Estimated by a model fitted to DFT

monoclinic HfO2 (P21/c), As_O-Nb_Hf pair by surrogate HSE06 -> pair binding energy (As_O(-1) + Nb_Hf(+1) → As_O–Nb_Hf(0)) 0.94 eV